# A fitted model's guesses for known or invented materials (not simulated directly)

| Formula | Symmetry | Method | Light transmittance τv of a 10 nm layer [%] |
|---|---|---|---|
| CaV2P2 | P-3m1 | ML-r²SCAN | 31.7 |
| MgRuNi2 | Pmm2 | ML-r²SCAN | 16.7 |
| ZnPd4Be5 | P4/mmm | ML-r²SCAN | 39.2 |
| La7YV8Sn24 | P63/mmc | ML-r²SCAN | 16.8 |
| Ce5Si3NiSn3RhO | R-3m | ML-r²SCAN | 28.2 |
| SrGa4 | Imma | ML-r²SCAN | 14.6 |
| SrAg9La2 | P4/mmm | ML-r²SCAN | 37.7 |
| HgSnBi2 | R-3m | ML-r2SCAN+rVV10 | 15.9 |
| ordered La2YCu3Si7.5Ge1.5 | P1 | ML-r²SCAN | 20.1 |
| Sn3Mo8 | C2/m | ML-r²SCAN | 12.9 |
| VTaSe4 | P2/m | ML-r2SCAN+rVV10 | 49.3 |
| Ga9La28BaTe17Se3 | Cmcm | ML-r2SCAN+rVV10 | 50.9 |
| Hf4SiTe2 | I4/mcm | ML-r²SCAN | 29.3 |
| W7Ni3Cd6Hf | P3m1 | ML-r²SCAN | 18.6 |
| ZrIn12Sc3 | P4/ncc | ML-r²SCAN | 17.0 |
| GaFe6C | R-3 | ML-r²SCAN | 23.5 |
| CuPt5Ti6 | C2/m | ML-r²SCAN | 24.8 |
| ZrHfCSe | P63mc | ML-r²SCAN | 41.0 |
| ZrScY2N4 | P2/m | ML-r²SCAN | 87.2 |
| Ag5Cd4Sr6Se15 | Cmcm | ML-r2SCAN+rVV10 | 84.5 |
| NiCu6Ca4Sr10Ba2 | P4/mmm | ML-r²SCAN | 51.2 |
| Sr3Mg3Co5Ge4 | P-3m1 | ML-r²SCAN | 37.5 |
| Al4GaLa2Ge3 | P-4m2 | ML-r²SCAN | 19.4 |
| GaSn5 | Cmmm | ML-r²SCAN | 10.6 |
| Mg6CaGe2 | P4/mmm | ML-r²SCAN | 15.9 |
| CuAg2SbSe4 | I-42m | ML-r2SCAN+rVV10 | 59.0 |
| AlCuZnY | F-43m | ML-r²SCAN | 18.4 |
| AlBa6Te8 | Fm-3m | ML-r²SCAN | 89 |
| Cu4YSiGe4 | Pmn21 | ML-r²SCAN | 18.2 |
| Au2Ga2ZnSr5 | P4/mmm | ML-r²SCAN | 43.5 |
| ordered Mg2.5Zn0.5Au2 | P4/mmm | ML-r²SCAN | 23.3 |
| GaRh2Y2 | C2/c | ML-r²SCAN | 25.9 |